# ML estimates for materials that may not exist (not calculations)

Within ML-r2SCAN, melt-quenched amorphous BHfON (25.1 at.% B, 12.9 at.% Hf, 58.9 at.% O and 3.1 at.% N) (remark: a learned potential made the glass) is found to have a static dielectric constant of 8.4.
melt-quenched amorphous zirconium barium tungsten oxide (Zr$_{0.55}$Ba$_{0.41}$W$_{0.04}$O$_{1.63}$) was studied in ML-r2SCAN (remark: a learned potential made the glass), where its static dielectric constant equals 17.5.
melt-quenched amorphous hafnium scandium zirconium oxide (Hf$_{0.7}$Sc$_{0.18}$Zr$_{0.12}$O$_{1.91}$) was studied in ML-r2SCAN (remark: a learned potential made the glass), where its static dielectric constant equals 20.1.
melt-quenched amorphous barium silicon oxide (Ba$_{0.88}$Si$_{0.12}$O$_{1.12}$) was studied in ML-r2SCAN (remark: a learned potential made the glass), where its static dielectric constant equals 17.1.
melt-quenched amorphous In-S-Se (36 at.% S and 12 at.% Se, balance In) was studied in ML-r2SCAN (remark: a learned potential made the glass), where its static dielectric constant equals 20.7.
melt-quenched amorphous AlBSiON (25.4 at.% Al, 12.9 at.% B, 6.2 at.% Si, 26 at.% O and 29.4 at.% N) was studied in ML-r2SCAN (remark: a learned potential made the glass), where its static dielectric constant equals 8.1.
Within ML-r2SCAN, melt-quenched amorphous silicon phosphorus lithium oxide (Si$_{0.6}$P$_{0.35}$Li$_{0.05}$O$_{2.1}$) (remark: a learned potential made the glass) is found to have a static dielectric constant of 4.31.
Within ML-r2SCAN, amorphous La82Ti18 oxide (remark: a learned potential made the glass) is found to have a static dielectric constant of 25.6.
melt-quenched amorphous zinc tin aluminum oxide (Zn$_{0.37}$Sn$_{0.34}$Al$_{0.29}$O$_{1.485}$) was studied in ML-r2SCAN (remark: a learned potential made the glass), where its static dielectric constant equals 12.7.
Within ML-r2SCAN, melt-quenched amorphous SiBON (22.2 at.% Si, 16.1 at.% B, 48.1 at.% O and 13.6 at.% N) (remark: a learned potential made the glass) is found to have a static dielectric constant of 4.25.
melt-quenched amorphous As-Se-In (37 at.% Se and 8 at.% In, balance As) was studied in ML-r2SCAN (remark: a learned potential made the glass), where its static dielectric constant equals 15.2.
amorphous In50Si32Ge18 oxide was studied in ML-r2SCAN (remark: a learned potential made the glass), where its static dielectric constant equals 10.1.
Within ML-r2SCAN, melt-quenched amorphous ZrSrLaON (22.4 at.% Zr, 8.8 at.% Sr, 8.8 at.% La, 46.9 at.% O and 13.2 at.% N) (remark: a learned potential made the glass) is found to have a static dielectric constant of 22.1.
melt-quenched amorphous silicon phosphorus aluminum oxide (Si$_{0.56}$P$_{0.24}$Al$_{0.2}$O$_{2.02}$) was studied in ML-r2SCAN (remark: a learned potential made the glass), where its static dielectric constant equals 4.20.
amorphous La37Ti36Hf27 oxide was studied in ML-r2SCAN (remark: a learned potential made the glass), where its static dielectric constant equals 23.2.
Within ML-r2SCAN, melt-quenched amorphous SiLuON (36.7 at.% Si, 2.3 at.% Lu, 29.3 at.% O and 31.7 at.% N) (remark: a learned potential made the glass) is found to have a static dielectric constant of 6.98.
amorphous Al86Fe10La4 oxide was studied in ML-r2SCAN (remark: a learned potential made the glass), where its static dielectric constant equals 9.9.
Within ML-r2SCAN, melt-quenched amorphous zinc tin tungsten oxide (Zn$_{0.68}$Sn$_{0.2}$W$_{0.12}$O$_{1.44}$) (remark: a learned potential made the glass) is found to have a static dielectric constant of 14.9.
amorphous Si37Te25Zn20K18 oxide was studied in ML-r2SCAN (remark: a learned potential made the glass), where its static dielectric constant equals 8.6.
melt-quenched amorphous hafnium aluminum tantalum oxide (Hf$_{0.79}$Al$_{0.12}$Ta$_{0.09}$O$_{1.985}$) was studied in ML-r2SCAN (remark: a learned potential made the glass), where its static dielectric constant equals 18.2.
Within ML-r2SCAN, melt-quenched amorphous zirconium lanthanum silicon oxide (Zr$_{0.63}$La$_{0.25}$Si$_{0.12}$O$_{1.875}$) (remark: a learned potential made the glass) is found to have a static dielectric constant of 21.5.
Within ML-r2SCAN, melt-quenched amorphous B$_{0.178}$C$_{0.822}$:H (10 at.% H, ρ = 3.063 g/cm³) (remark: a learned potential made the glass) is found to have a static dielectric constant of 11.7.
Within ML-r2SCAN, melt-quenched amorphous tellurium boron oxide (Te$_{0.66}$B$_{0.34}$O$_{1.83}$) (remark: a learned potential made the glass) is found to have a static dielectric constant of 16.4.
melt-quenched amorphous indium tungsten lead tin oxide (In$_{0.68}$W$_{0.18}$Pb$_{0.09}$Sn$_{0.05}$O$_{1.75}$) was studied in ML-r2SCAN (remark: a learned potential made the glass), where its static dielectric constant equals 17.8.
Within ML-r2SCAN, melt-quenched amorphous lanthanum silicon zirconium oxide (La$_{0.56}$Si$_{0.31}$Zr$_{0.13}$O$_{1.72}$) (remark: a learned potential made the glass) is found to have a static dielectric constant of 18.2.
Within ML-r2SCAN, melt-quenched amorphous Ge-Se-Ga-Te (27 at.% Se, 21 at.% Ga and 19 at.% Te, balance Ge) (remark: a learned potential made the glass) is found to have a static dielectric constant of 18.9.
amorphous Sn78Mg12Ti10 oxide was studied in ML-r2SCAN (remark: a learned potential made the glass), where its static dielectric constant equals 15.0.
melt-quenched amorphous SiCaZrON (32.5 at.% Si, 3.9 at.% Ca, 2.7 at.% Zr, 34.1 at.% O and 26.8 at.% N) was studied in ML-r2SCAN (remark: a learned potential made the glass), where its static dielectric constant equals 7.9.
melt-quenched amorphous silicon magnesium scandium boron oxide (Si$_{0.51}$Mg$_{0.23}$Sc$_{0.21}$B$_{0.05}$O$_{1.64}$) was studied in ML-r2SCAN (remark: a learned potential made the glass), where its static dielectric constant equals 7.7.
Within ML-r2SCAN, amorphous C62B35H3 at 2.537 g/cm³ (remark: a learned potential made the glass) is found to have a static dielectric constant of 14.9.
amorphous Zr90Al8B2 oxide was studied in ML-r2SCAN (remark: a learned potential made the glass), where its static dielectric constant equals 22.6.
Within ML-r2SCAN, amorphous Ba41Hf34Ti25 oxide (remark: a learned potential made the glass) is found to have a static dielectric constant of 15.6.